Estimates for ideal, clean interfaces

At the estimated r²SCAN+rVV10 level, orthorhombic HfSi (001)/hexagonal YGa2 (0001) shows a work of separation W_sep of 2.2 J m⁻².
According to estimated r²SCAN+rVV10, R-3m PdCoO2(01-12) on F-43m CdS(110) (remark: this method failed a lab check: work of separation) has a work of separation W_sep of 1.1 J m⁻².
At the estimated r²SCAN+rVV10 level, tetragonal FeNi (001)/tetragonal SrZnF4 (001) (remark: this method failed a lab check: work of separation) shows a work of separation W_sep of 1.2 J m⁻².
At the estimated r²SCAN+rVV10 level, hexagonal YCu5 (10-10)/orthorhombic Cu3Al (001) shows a work of separation W_sep of 3 J m⁻².